Estimated by a model fitted to DFT

[surrogate HSE06] bulk 2H-WS2, Ca in place of one W atom beside a Ca atom occupying a W site: neutral complex dissociation energy = 1.91 eV
[surrogate HSE06] polar orthorhombic HfO2, La substituting for Hf next to Br occupying one O site: binding energy of the pair in charge state +4 = 0.67 eV
[estimated HSE06] w-AlN, C interstitial beside a C atom occupying a N site: binding energy (attraction positive) for C_N(-1) + C_i(-2) → C_N–C_i(-3) = -0.59 eV
[ML-predicted HSE06] zircon, ZrSiO4, C on Si's site next to Ca on Zr's site: pair binding energy (C_Si(+1) + Ca_Zr(0) → C_Si–Ca_Zr(+1)) = 0.91 eV
[surrogate HSE06] 4H-SiC, C atom occupying a Si site paired with a Ti atom occupying a Si site (remark: shallow levels aren't counted): 0/-1 charge-state transition energy above the VBM = 2.83 eV
[ML-predicted HSE06] romarchite (SnO), Al_Sn-Li_i pair (remark: shallow levels aren't counted): +1/0 ionization level above the VBM = 0.03 eV
[ML-HSE06] monoclinic ZrO2, one O atom in place of a host Zr atom paired with one I atom in place of a host O atom at nearest-neighbour distance: binding energy (attraction positive) for I_O(-1) + O_Zr(-4) → I_O–O_Zr(-5) = 2.94 eV
[surrogate HSE06] rutile SnO2, Ga_Sn-Ge_Sn complex: pair binding energy (Ga_Sn(0) + Ge_Sn(0) → Ga_Sn–Ge_Sn(0)) = 0.24 eV
[estimated HSE06] theta-Al2O3, substitutional Sb on the Al site and Hf at a site normally held by Al side by side (remark: shallow levels aren't counted): transition level above valence band (-2/-3) = 6.55 eV
[ML-estimated HSE06] wurtzite GaN, cadmium on the gallium site next to substitutional hafnium on the gallium sublattice: binding energy (positive if they attract) (Fermi level at the conduction band's bottom) = 0.56 eV
[ML-predicted HSE06] wurtzite ZnO, substitutional P on the Zn sublattice paired with Ta replacing a Zn atom (remark: shallow levels aren't counted): +3/+2 level, VBM-referenced = 1.75 eV
[ML-predicted HSE06] beta-Ga2O3, Mg on Ga's site next to Sb on Ga's site (remark: shallow levels aren't counted): +1/-1 ionization level above the VBM = 3.8 eV